Values estimated by a neural network for known or invented materials.

When K₄Au₂BiSb [Amm2] is calculated with ML-r2SCAN+rVV10 shifted to the HSE06 gap, the direct contribution to the absorption coefficient at 589 nm is 4.5 per μm.